Neural-network predictions for known or invented materials (not simulated directly).

With ML-r2SCAN, we obtain for Ta6Fe3OC2 (No. 15) a formation enthalpy of -0.6 eV atom⁻¹.